Output of a DFT surrogate for real and hypothetical materials (not simulated directly):

Compound & Symmetry & Case & Theory & Remark & Result \\
\hline
SrLa$_2$Nb$_2$WO$_{12}$ & #15 & (22$\bar{1}$) surface plane & ML-r²SCAN & - & surface energy σ 0.77 J m⁻² \\
MoTeS3 & Cmc21 & - & ML-HSE06 & - & predicted energy gap 0.70 eV \\
MoSeS & P-3m1 & Cl on Se's site & ML-HSE06 & further charges may be stable & (+/0) donor level above the valence band 0.87 eV \\
Nb$_2$V$_3$Mo & #166 & - & ML-r²SCAN & - & predicted energy gap 0.00 eV \\
Ru$_3$Nb on an a-SiO$_2$ substrate & - & - & ML-r²SCAN & a learned potential made the glass; this method failed a lab check & effective gate work function φ$_m$,eff 4.22 eV \\
Al-Si-B-O-N glass (cation ratio Al:Si:B = 52:30:18, N/(N+O) = 0.5) & - & - & ML-r²SCAN+rVV10 & a learned potential made the glass & dens. 2.86 g/cm3 \\
Sr$_2$CaTaSi$_2$Pd$_{10}$ & #156 & - & ML-r²SCAN & - & intraband plasma frequency 3.04 eV \\
crystalline Ta$_3$Pt on an a-Al$_2$O$_3$ substrate, with 7 O/nm² at the interface & - & - & ML-r²SCAN & a learned potential made the glass; this method failed a lab check & effective gate work function φ$_m$,eff 4.36 eV \\